# Estimates from a network trained on simulations for real and hypothetical materials

When intermetallic Co2Zr4AuSn3 [P-4m2, tetragonal] is calculated with ML-DFT (r2SCAN), the plasma frequency is 2.03 eV. When intermetallic AmZr14Zn14Sn7 [Fdd2, orthorhombic] is calculated with ML-DFT (r2SCAN), the plasma frequency is 1.81 eV. We ran ML-DFT (r2SCAN) on intermetallic Au5Ga [Cmmm, orthorhombic] and found that its plasma frequency is 7.17 eV. We ran ML-DFT (r2SCAN) on intermetallic Co4RuGa5 [P4/mmm, tetragonal] and found that its plasma frequency is 3.73 eV. We ran ML-DFT (r2SCAN) on intermetallic NbVW [Pmma, orthorhombic] and found that its plasma frequency is 6.06 eV. We ran ML-DFT (r2SCAN) on Ca8Al3Ga3Ag2 [I-42m] and found that its plasma frequency is 2.04 eV. When LaZnCuGeP [Pc, monoclinic] is calculated with ML-DFT (r2SCAN), the plasma frequency is 3.23 eV. We ran ML-DFT (r2SCAN) on palladium copper antimonide (PdCu3Sb) [P4/nmm, tetragonal] and found that its plasma frequency is 5.85 eV. When intermetallic CaNi2Zn4 [I4/mmm, tetragonal] is calculated with ML-DFT (r2SCAN), the plasma frequency is 4.64 eV. When BCo5 [P6/mmm, hexagonal] is calculated with ML-r2SCAN, from the Fermi surface, the mean free-carrier plasma frequency ω_pl is 4.69 eV. When Mg40Sn6C9N10 [P-43m, cubic] is calculated with ML-DFT (r2SCAN), the plasma frequency is 2.02 eV. When intermetallic ZrTi2Nb3Mo12 [P63, hexagonal] is calculated with ML-DFT (r2SCAN), the plasma frequency is 5.08 eV. We ran ML-DFT (r2SCAN) on Sr2Zn17 [R-3m] and found that its plasma frequency is 4.54 eV. When Ti3Te4S2 [P3m1, trigonal] is calculated with ML-r2SCAN+rVV10, the plasma frequency is 1.94 eV. When calcium yttrium scandium sulfide (Ca3Y3ScS8) [R-3m, rhombohedral] is calculated with ML-DFT (r2SCAN), the plasma frequency is 3.40 eV. We ran ML-DFT (r2SCAN) on intermetallic Zr3GaSn2 [C2/c, monoclinic] and found that its plasma frequency is 2.81 eV.